Estimates, from a fitted model

Columns: ML-estimated band-gap energy [electron volts]; ML-estimated volume per atom [Å³]; ML-estimated dielectric constant; ML-estimated melting point [K]
Cu1.4Ag0.6ZnSnSe4 = 0.98 23.8 12.2 1077
TiS1.6O0.4 = 0.77 17.86 73 1416
RbBr0.1Cl0.9 = 7.84 36.3 4.85 945
LiAs3PbS6 = 1.93 22.7 33.6 753
Al0.7Ga0.3Sb = 1.33 28.8 13.1 1098
Sc2TaPt4Sb4 = 0.65 21.2 21.3 1588
Sn0.97Si0.03P2 = 1.03 21.1 23.3 897
Sr0.1Pb0.9O2 = 1.88 13.96 20.2 1344